Machine-learning estimates, not calculations

surrogate r2SCAN+rVV10 gives the CaTi₂O₄(010)/K₂S(111) interface (remark: this method failed a lab check: work of separation) a work of separation of 0.47 J/m².
surrogate r2SCAN+rVV10 gives Fdd2 Sr3As4(110) on Fd-3m CoCr2O4(100) a work of separation of 1.85 J/m².
surrogate r2SCAN+rVV10 predicts that the ZrN(100)/CrO₂(100) interface has a work of separation of 3.25 J/m².
surrogate r2SCAN+rVV10 predicts that the S-terminated 211 MAX-structured Ti₂SC(0001)–Au(111) interface (remark: this method has passed no lab check, and failed one on pairs that react) has a work of separation of 0.97 J/m².
surrogate r2SCAN+rVV10 predicts that the Pd₃S(110)/RbLaSe₂(10-14) interface (remark: this method failed a lab check: work of separation) has a work of separation of 1.25 J/m².
surrogate r2SCAN+rVV10 predicts that the Re(0001)/BaTe₃(101) interface (remark: this method failed a lab check: work of separation) has a work of separation of 2.02 J/m².
surrogate r2SCAN+rVV10 gives the cubic CuI(100)/SrF₂(110) interface a work of separation of 0.34 J/m².
surrogate r2SCAN+rVV10 predicts that P63/mmc Os(10-10) on Fm-3m Pd(100) has a work of separation of 5.15 J/m².